Machine-learning estimates, not calculations

crystal & method & remark & result \\
\hline
cubic ScB$_{12}$(111) on a cubic Mg$_2$Ge(111) substrate & estimated r²SCAN+rVV10 & this method failed a lab check: work of separation & ideal work of separation (W$_{sep}$) 1.85 J/m2 \\
Be(0001)–V-ended A15-structured V$_3$Si(001) interface & estimated r²SCAN+rVV10 & this method has passed no lab check, and failed one on pairs that react & separation work 3.16 J/m2 \\
C15 PrMg$_2$(100) on a cubic Ir(100) substrate & estimated r²SCAN+rVV10 & - & ideal work of separation (W$_{sep}$) 4.4 J/m2 \\
I4/mmm Pt2Si(101) on Pbam Ti9Se2(010) & estimated r²SCAN+rVV10 & - & ideal work of separation (W$_{sep}$) 2.69 J/m2 \\
ZrSiS(001)/K2PtCl4(201) interface & estimated r²SCAN+rVV10 & this method failed a lab check: work of separation & ideal work of separation (W$_{sep}$) 0.28 J/m2 \\
P-31m Ta2N(10-10) on Fddd TiSi2(001) & estimated r²SCAN+rVV10 & - & ideal work of separation (W$_{sep}$) 3.73 J/m2 \\
orthorhombic La$_3$TaO$_7$(110) on a monoclinic Zn$_2$V$_2$O$_7$(110) substrate & estimated r²SCAN+rVV10 & - & ideal work of separation (W$_{sep}$) 1.39 J/m2 \\